None of the values below was calculated or measured; each is a machine-learned estimate of what the named method would yield. Some random noise has been added.

Evaluating the interface segregation energy (lowest-energy interface site minus semiconductor bulk site) for the PdGa5/Si(110) heterointerface hosting Ag at an interstitial site (remark: an idealized interface) with ML-predicted r2SCAN gives -2.12 eV.
Evaluating the segregation energy for the LaGe/Si(111) interface with a substitutional N atom (remark: an idealized interface) with ML-predicted r2SCAN gives about -3.37 eV.
For the Nb_i defect sitting between the Nb3Au2 film and the Ge(001) surface (remark: an idealized interface), ML-predicted r2SCAN gives the segregation energy (final minus initial energy as the dopant leaves the semiconductor interior for the best interface site) as -2.5 eV.
Question: For Au at an interstitial site located at the SiGe(110)/NiSi (MnP type) boundary (remark: an idealized interface), what is the segregation energy (energy change on moving the dopant from inside the semiconductor to its most stable interface site) in ML-predicted r2SCAN? Answer: about -2.5 eV.
Using ML-predicted r2SCAN, we find that the best-site segregation energy (interface minus semiconductor interior) for an interface between Y3Si5 and Ge(111) containing Sn occupying one Ge site (remark: an idealized interface) is -0.27 eV.
The segregation energy per dopant atom that ML-predicted r2SCAN assigns to substitutional N on the Si site at the buried interface of Pb-covered Si(001) (remark: an idealized interface) is about -1.37 eV.
In this work, the energy of segregation (dopant at the optimal interface site minus dopant in the semiconductor) for As substituting for Ge at the boundary between Ge(001) and a film of Y5Si3 (Mn5Si3 type) (remark: an idealized interface) at the ML-predicted r2SCAN level is -1.75 eV.
Entry for an interstitial Fe atom at the interface between ScRh3 (relaxed from COD 2310176) and Si(110) (remark: an idealized interface): ML-predicted r2SCAN segregation energy (best interface site versus semiconductor bulk, negative values favour pile-up) = about -2.7 eV.
This section concerns an interface between PdSn3 (relaxed from COD 1536193) and Si(110) containing the Pd_i defect (remark: an idealized interface), whose solute segregation energy (energy with the dopant at its preferred interface site less that with it in the semiconductor) in ML-predicted r2SCAN is -1.5 eV.
Checked the ML-predicted r2SCAN segregation energy per atom (most stable interface position minus a position inside the semiconductor) for a substitutional Be atom at the Si(110) face beneath a layer of VSi2 (remark: an idealized interface) and got about -1.64 eV.
For Ga on the Si sublattice at the interface that Si(110) forms with HfN (remark: an idealized interface), we find the ML-predicted r2SCAN interfacial segregation energy to be -1.0 eV.
System: the Zr interstitial at the interface of Ge(001) with an overlayer of Sc3Si5 (remark: an idealized interface); functional: ML-predicted r2SCAN; segregation energy per dopant atom: -2.3 eV.
The ML-predicted r2SCAN result for the minimum segregation energy (interface minus semiconductor interior, at the most favourable site) of an interstitial Cu atom at the interface that Si(111) forms with V3Ge (remark: an idealized interface) is about -1.99 eV.
For H at an interstitial site sitting between the Eu (bcc) film and the SiGe(001) surface (remark: an idealized interface), the dopant segregation energy (positive if the dopant prefers the semiconductor interior to every interface site) expected from ML-predicted r2SCAN is about -3.1 eV.
Density functional theory with ML-predicted r2SCAN puts the segregation energy (negative when the best interface site is more stable than a site inside the semiconductor) for S on the Si sublattice at the interface of WSi2 on SiGe(110) (remark: an idealized interface) at -2.32 eV.
The table lists the ML-predicted r2SCAN segregation energy for a single Li interstitial located at the Si(111)/Mg (hcp) boundary (remark: an idealized interface) as -0.3 eV.
